amorphous silicon zirconium boron oxide (Si0.73Zr0.2B0.07O1.965); ML-r2SCAN meta-GGA (remark: a learned potential made the glass); static k value 5.5
PdZn/ZnSe(001) stack; ML-r²SCAN with HSE06 band edges (remark: this method failed a lab check); n-type Schottky barrier height 1.1 eV
PdSe2O5 (space group C2/c, #15), Cl replacing O (ClO); ML-r²SCAN+rVV10 with HSE06 band edges (remark: further charges may be stable); (0/-1) thermodynamic transition level above the valence band edge 2.3 eV
Y3Au3BiSb3 (space group R3c); ML-r²SCAN+rVV10; hole effective mass 0.5 m_0